Task: estimate the ML-r2SCAN meta-GGA result for a monoclinic YScTe₂S₂(010) slab (Cm).
Answer: specific surface energy 0.4 J/m2